Neural-network predictions (not simulated directly).

When Ba3SnN (P4/mmm) is calculated with ML-r2SCAN, the shear modulus is 18 GPa.

When an O vacancy defect (Vac(O)) in Sr(SbO₃)₂ (No. 205) is calculated with ML-DD-RSH-CAM (remark: further charges may be stable), the (+1/0) thermodynamic transition level above the valence band edge is 4.2 eV.

We ran ML-r2SCAN on InMo₄S₈ (No. 216) and found that its effective mass of holes is 6 mₑ.

When monolayer GaTe on Tl(10-10) is calculated with ML-r2SCAN+rVV10, the unrelaxed interfacial cleavage energy is 0.3 J/m2.

We ran ML-r2SCAN+rVV10 with HSE06 band edges on the α-In₂Se₃ monolayer (tetrahedral In down)/NbS₂ interface (remark: this method failed a lab check) and found that its n-SBH is 1.4 eV.

When amorphous Al39Hf38Si23 oxynitride with 66% N is calculated with ML-r2SCAN (remark: a learned potential made the glass), the low-frequency dielectric constant is 15.

We ran ML-r2SCAN on NaAgF₂ (No. 227) and found that its electron effective mass m* is 0.5 mₑ.

We ran ML-r2SCAN on amorphous W58P17Ti16Ta9 (remark: a learned potential made the glass) and found that its formation energy per atom is 0.0 eV/atom.

We ran ML-r2SCAN+U on CsGd₄Np₂Ni₄O₁₇ (No. 12) and found that its compression modulus is 140 GPa.

We ran ML-r2SCAN+rVV10 on amorphous Sc31Al27Ta23Si19 oxide (remark: a learned potential made the glass) and found that its density (d) is 4.6 g/cc.

When Tl₃Mn₂Cl₇ (No. 139) is calculated with ML-r2SCAN+U+rVV10, the shear modulus is 13 GPa.

When Cs2AgIn2GaTe6 (C2/c) is calculated with ML-r2SCAN, the estimated energy band gap is 1.5 eV.

When Ag₂ZrSiO₅ (No. 14) is calculated with ML-r2SCAN, the electron effective mass m* is 0.5 mₑ.

We ran ML-r2SCAN on Y₂Fe₃In₅ (No. 72) and found that its compression modulus is 78 GPa.

When Cs₂RbAsSe₃ (No. 46) is calculated with ML-HSE06, the estimated energy band gap is 2.6 eV.

We ran ML-RPBE on MgIrZn(301) (No. 74) and found that its RPBE adsorption energy of O is -0.2 eV.

We ran ML-r2SCAN on a pair of Ge_Ni and Ni_Ge antisite defects in NiGe₂ (No. 14) (charge: 0) and found that its close anti-site pair energy is 1.9 eV.

When Ta₆NbRu₅(103) (No. 71) is calculated with ML-r2SCAN, the E_surf is 2.7 J/m2.

We ran ML-r2SCAN on CoMn₂(101̄0) (No. 194) and found that its work function is 4.2 eV.

When the GaTe monolayer/W(100) interface is calculated with ML-r2SCAN+rVV10, the unrelaxed interfacial cleavage energy is 3.9 J/m2.

We ran ML-HSE06 on Sc2Si2O7 (P21/c) and found that its ion-clamped dielectric constant is 3.2.

We ran ML-r2SCAN, from the Fermi surface on Zr₂InC (No. 194) and found that its mean plasma energy ħω_p is 3.9 eV.

We ran ML-DD-r2SCANH on Zn₃Al₁₄O₂₄ (No. 8) and found that its estimated energy band gap is 7.7 eV.

We ran ML-PBEsol+U on NiHfO₃ (No. 148) (remark: without LO-TO splitting) and found that its maximum zone-center phonon frequency (no LO-TO splitting) is 672 cm-1.